Surrogate-model predictions

{"formula": "4H-carborundum", "case": "(In_{C}–O_{C}) defect complex", "xc": "ML-estimated HSE", "remark": "shallow levels aren't counted", "(3+/2+) defect level below the bottom of the conduction band [eV]": 3.01}
{"formula": "anatase (titanium(IV) oxide)", "case": "complex formed by a chlorine interstitial defect and a vanadium interstitial defect", "xc": "ML-predicted HSE", "binding energy (> 0 is attractive) for neutral defects [eV]": 0.62}